Approximate values from a learned model for known or invented materials (not simulated directly)

Zn7CuY2 in P21/c, No. 14 by ML-r2SCAN -> plasmonic FOM (−Re ε/Im ε) at 633 nm 1.03
BaScGaGe4Pt3 in Cm, No. 8 by ML-r2SCAN -> plasmonic FOM (−Re ε/Im ε) at 633 nm 0.04